Machine-learning estimates, not calculations

Crystal  Symmetry  Case  Functional  Remark  Result
rutile SnO2  -  Cd on Sn's site next to Na on Sn's site  surrogate HSE06  -  binding energy of the -4 complex -0.97 eV
cuprite Cu2O  -  Pt atom at an interstitial site in charge state 0  ML-predicted HSE06  -  long-range migration barrier 0.59 eV
CaF2  Fm-3m  Mg on Ca's site next to N on F's site  surrogate HSE06  -  energy released by the reaction Mg_Ca(0) + N_F(+3) → Mg_Ca–N_F(+3) 0.77 eV
ZrSiO4  I41/amd  1NN complex of Sc on the Si sublattice with the C_Zr substitutional defect  ML-HSE06  shallow levels aren't counted  +3/+2 ionization level above the VBM 0.03 eV
c-BAs  -  As vacancy next to a Cr atom at an interstitial site  surrogate HSE06  -  binding energy (positive if they attract) (between neutral defects) 2.99 eV
In2O3  Ia-3  interstitially diffusing Sb carrying total charge +1, bixbyite  ML-predicted HSE06  -  energy barrier for diffusion (excluding formation) 1.15 eV
monoclinic HfO2  -  nearest-neighbour configuration of the Sr_Hf substitutional defect and the P-on-O substitution  ML-predicted HSE06  -  Fermi-level-dependent binding energy at the conduction band's bottom -0.4 eV
bulk hexagonal BN  -  Zr_B substitution beside Hf substituting for B  ML-estimated HSE06  -  complex binding energy, Hf_B(0) + Zr_B(0) → Hf_B–Zr_B(0) 1.79 eV